Machine-learning estimates, not calculations

According to ML-predicted r²SCAN+rVV10, R-3m As(0001) on P-3m1 Ti2O(10-10) has an interfacial work of separation of 3.2 J m-2.
According to ML-predicted r²SCAN+rVV10, In (101)/NbO (110) (remark: this method has passed no lab check, and failed one on pairs that react) has an interfacial work of separation of 2.2 J m-2.
According to ML-predicted r²SCAN+rVV10, a film of body-centered cubic Li (110) on orthorhombic Cu3Ge (100) has an interfacial work of separation of 1.9 J m-2.
At the ML-predicted r²SCAN+rVV10 level, P63/mmc LiNbO2(0001) on R-3c CaCO3(0001) shows an interfacial work of separation of 0.8 J m-2.
At the ML-predicted r²SCAN+rVV10 level, P21212 Pd7Se4(010) on C2/m Nb2Se(001) shows an interfacial work of separation of 1.7 J m-2.
According to ML-predicted r²SCAN+rVV10, Fm-3m Ir(100) on Pm-3n Nb3Ge(100) has an interfacial work of separation of 5.2 J m-2.
At the ML-predicted r²SCAN+rVV10 level, Cu (001)/Ti-terminated Ti3SiC2 (0001) (remark: this method has passed no lab check, and failed one on pairs that react) shows an interfacial work of separation of 4.3 J m-2.
According to ML-predicted r²SCAN+rVV10, a film of monoclinic ZrTe3 (001) on half-Heusler NbFeSb (100) (remark: this method failed a lab check: work of separation) has an interfacial work of separation of 1.6 J m-2.